Estimates for ideal, clean interfaces

I-4 Zr3Te(100) on Fdd2 Sr3P4(110) | ML-r2SCAN+rVV10 (remark: this method failed a lab check: work of separation) | ideal work of separation (W_sep) 1.99 J/m^2
Fd-3m MgAl2O4(110) on P-43m Cu3NbS4(110) | ML-r2SCAN+rVV10 | ideal work of separation (W_sep) 1.25 J/m^2
fcc palladium(111) on bcc sodium(100) | ML-r2SCAN+rVV10 | ideal work of separation (W_sep) 1.89 J/m^2
orthorhombic Nb₃B₄(001) on rhombohedral RbLaSe₂(0001) | ML-r2SCAN+rVV10 (remark: this method failed a lab check: work of separation) | ideal work of separation (W_sep) 0.25 J/m^2